Machine-learning estimates, not calculations

Formula  Functional  Work per unit area to separate the interface into two free surfaces [J m⁻²]
InP(100) [F-43m] deposited on BeTe(100) [F-43m]  estimated r²SCAN+rVV10  2.02
HfH₂(112) [I4/mmm] deposited on CoPt(001) [P4/mmm]  estimated r²SCAN+rVV10  3.56